ML-r2SCAN on a learned potential's paths predicts that In diffusing interstitially in hexagonal YMgIn (P-62m) (path: the easiest) has a migration barrier of 0.6 eV.
ML-DFT (PBEsol) predicts that the (001) surface of SmTc2Ge2 (I4/mmm) has a work function Φ of 2.7 eV.
ML-r2SCAN meta-GGA predicts that hexagonal TiCuSiAs (P63/mmc) has a formation energy per atom of -0.4 eV per atom.
ML-HSE06 on a learned potential's paths predicts that Mg diffusion via vacancies in columbite magnesium niobate (ion charge: 2, path: the easiest) has a migration barrier of 1.6 eV.